melt-quenched amorphous 87GeO2·13Al2O3; ML-r2SCAN meta-GGA (remark: a learned potential made the glass); dielectric constant κ (static) 6.42
melt-quenched amorphous 67.5SiO2·25.2B2O3·7.3Al2O3; ML-r2SCAN meta-GGA (remark: a learned potential made the glass); dielectric constant κ (static) 3.86
amorphous Al54La23Zr17Y6 oxide; ML-r2SCAN meta-GGA (remark: a learned potential made the glass); dielectric constant κ (static) 15.7
amorphous Hf84Co8Nb8 oxide; ML-r2SCAN meta-GGA (remark: a learned potential made the glass); dielectric constant κ (static) 19.5